These calculated values have been blurred a little, so none is exact

crystal, space group, system, functional, remark, result
monoclinic HfO2, P21/c, C on O's site next to Y on Hf's site, approximate hybrid DFT (HSE06), -, transition level above valence band (+2/0) 3.18 eV
4H-SiC, -, vacancy-vacancy pair (V_Si–V_Si), approximate hybrid DFT (HSE06), v_Si–v_Si(-1) can rearrange into a lower defect; v_Si–v_Si(-2) can rearrange into a lower defect; the host may rearrange around v_Si–v_Si(-1), transition level above valence band (-1/-2) 1.72 eV